Estimated by a model fitted to DFT

* Na₂PtO₂ (010) deposited on MgH₂ (110): ML-r2SCAN+rVV10 W_sep 0.84 J m⁻²
* Ni₃Sn₄ (100) deposited on HfRu (100): ML-r2SCAN+rVV10 W_sep 4.18 J m⁻²
* YCu₅ (101̄0) deposited on ZnO (112̄0): ML-r2SCAN+rVV10 (remark: this method failed a lab check: work of separation) W_sep 2.41 J m⁻²
* Pm-3m TmMg(110) on Pnma LaGaO3(100): ML-r2SCAN+rVV10 (remark: this method failed a lab check: work of separation) W_sep 2.69 J m⁻²
* BaSb₂O₆ (101̄2) deposited on Bi₂SiO₅ (100): ML-r2SCAN+rVV10 W_sep 1.67 J m⁻²
* Ir₃Si (101) deposited on Ru (101̄1): ML-r2SCAN+rVV10 W_sep 5.52 J m⁻²
* P63/mmc Ti2AlC(0001) on Pbcn BiVO4(010): ML-r2SCAN+rVV10 (remark: this method failed a lab check: work of separation) W_sep 3.64 J m⁻²
* FePt (001) deposited on CoSn₂ (100): ML-r2SCAN+rVV10 W_sep 3.01 J m⁻²
* YSi (010) deposited on AlInAs₂ (112) [zincblende (110)]: ML-r2SCAN+rVV10 (remark: this method failed a lab check: work of separation) W_sep 1.43 J m⁻²
* Ru₇B₃ (0001) deposited on CaH₂ (100): ML-r2SCAN+rVV10 (remark: this method failed a lab check: work of separation) W_sep 2.79 J m⁻²
* VP (101̄0) deposited on CsN₃ (100): ML-r2SCAN+rVV10 (remark: this method failed a lab check: work of separation) W_sep 0.25 J m⁻²
* MgCN₂ (011̄2) deposited on BiNbO₄ (010): ML-r2SCAN+rVV10 W_sep 0.29 J m⁻²
* Ca(111) on Sc-ended ScB2(11−21) (aluminium diboride structure): ML-r2SCAN+rVV10 (remark: this method has passed no lab check, and failed one on pairs that react) W_sep 1.36 J m⁻²
* NiAl (110) deposited on DyH₂ (111): ML-r2SCAN+rVV10 W_sep 1.92 J m⁻²
* TaO₂ (100) deposited on CaZnF₄ (112): ML-r2SCAN+rVV10 (remark: this method failed a lab check: work of separation) W_sep 1.42 J m⁻²
* I-42m V3S(110) on Fm-3m SrS(100): ML-r2SCAN+rVV10 (remark: this method failed a lab check: work of separation) W_sep 1.1 J m⁻²
* I4/mcm Mo5Si3(101) on P21/c MoO2(100): ML-r2SCAN+rVV10 W_sep 2.47 J m⁻²
* VSi-terminated V₃Si (001) with a CuZn (110) overlayer: ML-r2SCAN+rVV10 (remark: this method has passed no lab check, and failed one on pairs that react) W_sep 3.57 J m⁻²
* Be₂C (111) deposited on ScCl₃ (0001): ML-r2SCAN+rVV10 W_sep 0.27 J m⁻²
* TiN (100) deposited on CaS (100): ML-r2SCAN+rVV10 (remark: this method failed a lab check: work of separation) W_sep 0.54 J m⁻²
* P63/m Nb3S4(11-20) on P-3m1 Ni2In3(01-11): ML-r2SCAN+rVV10 W_sep 0.97 J m⁻²
* SrTl (111) deposited on rhombohedral MoS₂ (0001): ML-r2SCAN+rVV10 (remark: this method failed a lab check: work of separation) W_sep 1.13 J m⁻²
* LaZn (110) deposited on InSb (110): ML-r2SCAN+rVV10 (remark: this method failed a lab check: work of separation) W_sep 1.49 J m⁻²
* P63/mmc Ru(10-11) on Fm-3m NbN(100): ML-r2SCAN+rVV10 W_sep 3.69 J m⁻²